Crystal & Method & Remark & Result \\
\hline
germanium-antimony-tellurium-selenium-sulfur glass (28 at.% Ge, 10 at.% Sb, 17 at.% Te, 10 at.% Se and 35 at.% S) & ML-HSE06 & a learned potential made the glass & estimated E$_{gap}$ (excl. tail states) 1.98 eV \\
germanium-antimony-selenium glass (14 at.% Ge, 22 at.% Sb and 64 at.% Se) & ML-r2SCAN+D3 & a learned potential made the glass & estimated E$_{gap}$ (excl. tail states) 1.68 eV \\
Si$_{27.7}$La$_{6.5}$Ti$_{4.2}$O$_{36.9}$N$_{24.6}$ glass & ML-HSE06 & a learned potential made the glass & estimated E$_g$ including tail states 3.37 eV \\
germanium-tellurium-sulfur glass (45 at.% Ge, 31 at.% Te and 24 at.% S) & ML-HSE06 & a learned potential made the glass & estimated E$_{gap}$ (excl. tail states) 1.54 eV \\
germanium-antimony-tellurium-sulfur glass (15 at.% Ge, 15 at.% Sb, 30 at.% Te and 40 at.% S) & ML-r2SCAN+D3 & a learned potential made the glass & estimated E$_{gap}$ (excl. tail states) 1.43 eV \\
gallium-arsenic-selenium-sulfur glass (5 at.% Ga, 52 at.% As, 28 at.% Se and 15 at.% S) & ML-r2SCAN+D3 & a learned potential made the glass & estimated E$_{gap}$ (excl. tail states) 1.55 eV \\
antimony-selenium glass (14 at.% Sb and 86 at.% Se) & ML-HSE06 & a learned potential made the glass & estimated E$_{gap}$ (excl. tail states) 1.72 eV \\
Si$_{27.1}$Y$_{12.2}$O$_{37.7}$N$_{23.1}$ glass & ML-r2SCAN & a learned potential made the glass & estimated E$_g$ including tail states 3.55 eV \\
amorphous Si13Ge20S67 & ML-r2SCAN+D3 & a learned potential made the glass & estimated E$_{gap}$ (excl. tail states) 2.51 eV \\
germanium-silicon-tellurium-selenium glass (41 at.% Ge, 19 at.% Si, 8 at.% Te and 32 at.% Se) & ML-HSE06 & a learned potential made the glass & estimated E$_{gap}$ (excl. tail states) 1.67 eV \\
amorphous As17Te45Se38 & ML-r2SCAN+D3 & a learned potential made the glass & estimated E$_{gap}$ (excl. tail states) 1.12 eV \\
amorphous As9Ge16S39Se36 & ML-HSE06 & a learned potential made the glass & estimated E$_{gap}$ (excl. tail states) 2.70 eV \\
Si-Ta-Al-O glass (cation ratio Si:Ta:Al = 71:18:11) & ML-r2SCAN & a learned potential made the glass & estimated E$_g$ including tail states 3.90 eV \\
Al$_{28}$Ta$_{12}$O$_{36}$N$_{24}$ glass & ML-r2SCAN & a learned potential made the glass & estimated E$_g$ including tail states 2.69 eV \\
amorphous As29Ga4Se48S19 & ML-r2SCAN+D3 & a learned potential made the glass & estimated E$_{gap}$ (excl. tail states) 1.66 eV \\
La-Si-Y-O glass (cation ratio La:Si:Y = 54:35:11) & ML-r2SCAN & a learned potential made the glass & estimated E$_g$ including tail states 4.40 eV \\